ML estimates.

ML-r²SCAN with HSE06 band edges run on YMgAsO (space group P4/nmm), antisite As on the O sublattice (As(O)), in the growth that favours it most (remark: further charges may be stable) finished: energy of defect formation with the Fermi level at the gap centre = 3.78 eV
ML-r²SCAN with HSE06 band edges run on Pb₅Zn₅O₁₄ (lead zinc oxide) (space group P1), O monovacancy (V(O)), in the growth that favours it most (remark: further charges may be stable) finished: energy of defect formation with the Fermi level at the gap centre = 0.28 eV
ML-r²SCAN+rVV10 with HSE06 band edges run on Cu₆NbVTe₈ (copper niobium vanadium telluride) (space group P-42m), Rh incorporated on the vanadium sublattice (Rh(V)), in the growth that favours it most (remark: further charges may be stable) finished: energy of defect formation with the Fermi level at the gap centre = 1.27 eV
ML-r²SCAN+rVV10 with HSE06 band edges run on MgBeTe2 (space group I-42d), Te on Be's site, in the growth that favours it most (remark: further charges may be stable) finished: energy of defect formation with the Fermi level at the gap centre = 1.88 eV
an ML model of the study of a defect (r²SCAN, against HSE06's band edges, with one trapped carrier's self-interaction removed) run on germanium dioxide (GeO₂) (space group P4₁2₁2), interstitial H (Hᵢ) (remark: further charges may be stable) finished: E_form (mid-gap Fermi level, growth conditions favoring the defect) = 0.22 eV
an ML model of the study of a defect (r²SCAN, against HSE06's band edges) run on RaZr₆O₁₃ (radium zirconium oxide) (space group P-1), P incorporated on the Ra sublattice (P(Ra)) (remark: further charges may be stable) finished: E_form (mid-gap Fermi level, growth conditions favoring the defect) = 1.34 eV
ML-r²SCAN with HSE06 band edges run on ScIrH₆ (scandium iridium hydride) (space group R-3m), Ir monovacancy (V(Ir)), in the growth that favours it most (remark: further charges may be stable) finished: energy of defect formation with the Fermi level at the gap centre = 2.67 eV
ML-r²SCAN with HSE06 band edges run on lanthanum oxychloride (LaOCl) (space group P4/nmm), antisite Cl on the O sublattice (Cl(O)), in the growth that favours it most (remark: further charges may be stable) finished: energy of defect formation with the Fermi level at the gap centre = 0.13 eV
ML-r²SCAN+rVV10 with HSE06 band edges run on Ga2GeS4 (space group Cccm), As on S's site, in the growth that favours it most (remark: further charges may be stable) finished: energy of defect formation with the Fermi level at the gap centre = 0.62 eV
ML-r²SCAN with HSE06 band edges run on PtSn₃S₈ (platinum tin sulfide) (space group Immm), Pt monovacancy (V(Pt)), in the growth that favours it most (remark: further charges may be stable) finished: energy of defect formation with the Fermi level at the gap centre = 2.43 eV
an ML model of the study of a defect (r²SCAN, against HSE06's band edges) run on Cr3TaO7 (space group C2221), Mo on Cr's site (remark: further charges may be stable) finished: E_form (mid-gap Fermi level, growth conditions favoring the defect) = 0.25 eV
ML-r²SCAN+rVV10 with HSE06 band edges run on CdBeTe₂ (cadmium beryllium telluride) (space group P-4m2), Na incorporated on the Be sublattice (Na(Be)), in the growth that favours it most (remark: further charges may be stable) finished: energy of defect formation with the Fermi level at the gap centre = -0.03 eV
ML-r²SCAN with HSE06 band edges run on BiSc(BO₃)₂ (space group R-3), F incorporated on the O sublattice (F(O)), in the growth that favours it most (remark: further charges may be stable) finished: energy of defect formation with the Fermi level at the gap centre = 0.96 eV
ML-r²SCAN with HSE06 band edges run on garnet-type Ca₃In₂Ge₃O₁₂, antisite Ca on the In sublattice (Ca(In)), in the growth that favours it most (remark: further charges may be stable) finished: energy of defect formation with the Fermi level at the gap centre = 0.90 eV
an ML model of the study of a defect (r²SCAN+rVV10, against HSE06's band edges) run on BiSbTe3 (space group R3m), interstitial H (remark: further charges may be stable) finished: E_form (mid-gap Fermi level, growth conditions favoring the defect) = 1.59 eV
ML-r²SCAN with HSE06 band edges run on KLi2Sb2Se4S (space group P-1), Ce on Li's site, in the growth that favours it most (remark: further charges may be stable) finished: energy of defect formation with the Fermi level at the gap centre = 1.49 eV